# Properties predicted by machine learning for real and hypothetical materials

formula  symmetry  functional  result
Sc7SbCl12  R3  ML-r2SCAN  ρλ along the most favorable axis 72 ×10⁻¹⁶ Ω m²
ScHf₃Zr₂  P-62m  ML-r2SCAN  C12 59 GPa
Bi2FeGeO6  R3  ML-r²SCAN+U  Debye temperature from the mean phonon frequency 585 K
BaPdPt₂  C2/m  ML-r2SCAN  SOC-corrected formation energy -0.62 eV/atom